Read every value below as a machine-learned estimate of what the stated method would give, not as a calculation or measurement. Some random noise has been added.

Evaluating the impurity-modified work of separation for the Zn(0001)/NbB(111) (CrB structure) boundary decorated with 1/2 ML of N (remark: not checked against measurements) with surrogate r2SCAN gives about 0.5 J/m².
Surrogate HSE06 puts the incremental interstitial binding energy for an interstitial Ag atom trapped by a vacancy whose nearest neighbours include one Ga in Si (Fd-3m) (remark: all defects neutral) at 4.37 eV.
With surrogate r2SCAN, the relaxed separation work (lower of the values for leaving the impurity on the film or on the substrate) for a film of CoAl(110) on Ta-ended TaN(10-11) (tungsten carbide structure) with 0.25 ML of N at the interface (remark: not checked against measurements) is about 2.4 J/m².
Surrogate HSE06 predicts the neutral-state binding energy for the nearest-neighbour pair of a single Ga atom replacing Si and the Zr interstitial in silicon to be 1.8 eV.
The surrogate HSE06 functional places the neutral-pair binding energy (positive when the pair is more stable than its separate neutral parts) for a defect pair in Si3N4 (P63/m) with substitutional Sb on the N site next to P occupying one Si site at 0.18 eV.
In the case of the S interstitial at the interface between La4Rh3 and Si(111) (remark: an idealized interface), the best-site segregation energy (interface minus semiconductor interior) from surrogate r2SCAN is -2.1 eV.
Q: What is the surrogate r2SCAN energy of segregation (dopant at the optimal interface site minus dopant in the semiconductor) for an interstitial Ru atom at the interface that Si(111) forms with IrGa (relaxed from COD 1523837) (remark: an idealized interface)? A: -2.2 eV.
As for an interface holding C impurities at 8.5e14 cm⁻² between Tl(0001) and NbB(111) (CrB structure) (remark: not checked against measurements), the work of separation (relaxed separated slabs minus the joined interface, per unit area, with the impurity on its preferred side) with surrogate r2SCAN comes out at 0.77 J/m2.
The surrogate HSE06 prediction for the binding energy (neutral pair relative to its separate neutral parts, positive if bound) of SiGe, ordered as zinc blende (the real alloy is random) with a single Be atom replacing Si sitting right next to substitutional W on the Ge site is 0.49 eV.
If surrogate HSE06 is used for a pair of adjacent defects in bulk 2H-WSe2 comprising substitutional Li on the W site and one O atom in an interstitial position, the resulting pair binding energy (energy of the isolated neutral defects minus that of the neutral pair) is 1.0 eV.
With exchange and correlation described by surrogate HSE06, the defect-pair binding energy (all species neutral, positive for attraction) for the V_O defect as a nearest neighbour of one Zr atom in place of a host Si atom in Si2N2O (Cmc21) is 0.35 eV.
The interface segregation energy that surrogate r2SCAN assigns to an extra Cr atom between lattice sites at the junction of GdSi and Si(110) (remark: an idealized interface) is -3.1 eV.
System: Ga substituting for Cu and a single Zn atom replacing Cu on neighbouring sites in cuprite Cu2O; functional: surrogate HSE06; neutral-state binding energy: 1.51 eV.
Note on ScGe on Ge(111) with C occupying one Ge site at the interface (remark: an idealized interface): segregation energy (energy change on moving the dopant from inside the semiconductor to its most stable interface site) with surrogate r2SCAN is about -0.74 eV.
The surrogate r2SCAN+rVV10 value of the relaxed separation energy per unit area for Au(001) on MgO(001) (rock salt structure) with a sheet density of 8.8e14 Cl atoms per cm² between them (remark: this method failed a lab check: a work of adhesion's change between two substrates) is 0.9 J/m2.
The surrogate HSE06 neutral complex binding energy for the nearest-neighbour configuration of Cd occupying one Si site and a single Zr atom replacing Ge in SiGe, ordered as zinc blende (the real alloy is random) is 0.74 eV.
Modelling the Cu(001)/SnO2(110) (rutile structure) stack with 7.0 S atoms per square nanometre between the layers (remark: not checked against measurements) with surrogate r2SCAN, one finds that the work of separation after relaxation is 0.3 J/m2.
